Compound; Symmetry; System; Method; Remark; Result
Sn3Cu4Sb (11-20) surface; P3m1, #156; -; ML-r2SCAN+rVV10; -; specific surface energy 0.89 J/m2
Ba4Ti3O10; P-4n2; neutral O vacancy, O-rich; ML-r2SCAN meta-GGA; -; ΔEf 5.15 eV
Zn2AlCa3C4N8; P6/mmm, #191; -; ML-r2SCAN meta-GGA; -; modulus of rigidity (G) 34.7 GPa
glassy Ta-Ge-In-O (cation ratio Ta:Ge:In = 63:31:6); -; -; ML-r2SCAN meta-GGA; a learned potential made the glass; dielectric constant κ (static) 13.7